## tetragonal Be3MgO12SnTe2 (I4/mmm, No. 139)
ML-r2SCAN and r2SCAN+rVV10 results
electronic part of the relative permittivity (εel): 3.66

## Ca3Ga5TiO14 (C2)
ML-r2SCAN and HSE06 results
electronic part of the relative permittivity (εel): 3.29

## orthorhombic As2CrS4 (Pnma, No. 62)
ML-r2SCAN+rVV10 and HSE06 results
electronic part of the relative permittivity (εel): 7.85

## orthorhombic SSeSn (Pmn21, No. 31)
ML-hybrid DFT (HSE06) results
electronic part of the relative permittivity (εel): 7.42